Task: estimate the ML-r²SCAN+rVV10 result for amorphous Y66Al34 oxynitride with 25% N (remark: a learned potential made the glass).
Answer: energy of formation ΔE_f -3.08 eV per atom

Task: estimate the ML-r²SCAN+rVV10 result for amorphous BYBiSiOxNy (B:Y:Bi:Si = 54:18:14:14, O:N = 67:33) (remark: a learned potential made the glass).
Answer: energy of formation ΔE_f -2.12 eV per atom

Q: What does ML-DFT (r2SCAN) give for amorphous Mn52Al19B29 (remark: a learned potential made the glass)?
A: The energy of formation ΔE_f is -0.05 eV per atom.

Task: estimate the ML-r²SCAN+rVV10 result for amorphous Si0.76Ga0.16Zn0.08O1.84 (remark: a learned potential made the glass).
Answer: energy of formation ΔE_f -2.72 eV per atom

Q: What does ML-r²SCAN+rVV10 give for amorphous Sb29Sn16Te21Ti34 (remark: a learned potential made the glass)?
A: The energy of formation ΔE_f is -0.20 eV per atom.

Q: What does ML-r²SCAN+rVV10 give for amorphous Nb24Se63Y13 (remark: a learned potential made the glass)?
A: The energy of formation ΔE_f is -1.04 eV per atom.

Task: estimate the ML-r²SCAN+rVV10 result for amorphous Mo57Al23Zn20 oxide (remark: a learned potential made the glass).
Answer: energy of formation ΔE_f -2.39 eV per atom

Task: estimate the ML-DFT (r2SCAN) result for amorphous Fe91B5N4 (remark: a learned potential made the glass).
Answer: energy of formation ΔE_f 0.09 eV per atom

Q: What does ML-r²SCAN+rVV10 give for amorphous Sb32Sn19Te26Se23 (remark: a learned potential made the glass)?
A: The energy of formation ΔE_f is -0.12 eV per atom.

Q: What does ML-r²SCAN+rVV10 give for amorphous In77Si17Sn6 oxide (remark: a learned potential made the glass)?
A: The energy of formation ΔE_f is -2.00 eV per atom.

Task: estimate the ML-r²SCAN+rVV10 result for amorphous BInSiOxNy (B:In:Si = 49:33:18, O:N = 75:25) (remark: a learned potential made the glass).
Answer: energy of formation ΔE_f -1.94 eV per atom

Task: estimate the ML-DFT (r2SCAN) result for amorphous B42Fe52P6 (remark: a learned potential made the glass).
Answer: energy of formation ΔE_f -0.03 eV per atom